Machine-learning estimates, not calculations

{"formula": "baddeleyite-type HfO2", "case": "complex of Ba substituting for Hf and Te on the O site", "xc": "ML-predicted HSE06", "binding energy for E_F pinned at the host's own trapped hole's level [eV]": 0.98}
{"formula": "β-Ga2O3", "case": "Li on Ga's site next to interstitial N", "xc": "surrogate HSE06", "E_B (neutral) [eV]": 3.52}